Surrogate-model predictions

Task: estimate the estimated r2SCAN+rVV10 result for P63/mmc Pt2Si3(0001) on P-3m1 NiTe2(0001).
Answer: work of separation 1.6 J/m²

Q: What does estimated r2SCAN+rVV10 give for a cubic Mo$_{3}$Ga(111)/SiO$_{2}$(110) [I$\bar{4}$2d] stack (remark: this method failed a lab check: work of separation)?
A: The work of separation is 2.4 J/m².

Q: What does estimated r2SCAN+rVV10 give for a trigonal Ti$_{2}$O(10$\bar{1}$0)/body-centered cubic Ra(100) stack?
A: The work of separation is 1.4 J/m².

Task: estimate the estimated r2SCAN+rVV10 result for Fm-3m HgPo(100) on P4/nmm CaHCl(001) (remark: this method failed a lab check: work of separation).
Answer: work of separation 0.3 J/m²

Q: What does estimated r2SCAN+rVV10 give for an orthorhombic VB(010)/cubic MgRh$_{2}$O$_{4}$(110) stack (remark: this method failed a lab check: work of separation)?
A: The work of separation is 4.6 J/m².

Q: What does estimated r2SCAN+rVV10 give for Fm-3m HfO2(111) on P4/nmm BaHCl(001)?
A: The work of separation is 0.6 J/m².

Task: estimate the estimated r2SCAN+rVV10 result for Pn-3m Ag2O(110) on Amm2 KNbO3(010).
Answer: work of separation 0.8 J/m²

Task: estimate the estimated r2SCAN+rVV10 result for Fm-3m Al(111) on P21/c ZnAs2(100) (remark: this method failed a lab check: work of separation).
Answer: work of separation 0.9 J/m²